Properties predicted by machine learning for known or invented materials (not first-principles results)

Calculations on Hf2 N2 Y3 (I4/mmm) with ML-r2SCAN yield a Poisson's ratio (μ) of 0.236.
With ML-r2SCAN, we obtain for In1 Rh7 (I4/mmm) a Poisson's ratio (μ) of 0.296.
With ML-r2SCAN, we obtain for Ni1 Pt3 Sb4 Sr2 (Pc) a Poisson's ratio (μ) of 0.376.
Calculations on Au1 F6 Hg1 (P-4m2) with ML-r²SCAN+rVV10 yield a Poisson's ratio (μ) of 0.374.